Values estimated by a neural network (not simulated directly).

ML-r2SCAN gives YCo₂ [Cmmm, #65] a resistivity ρ at 300 K of 41.9 μΩ·cm.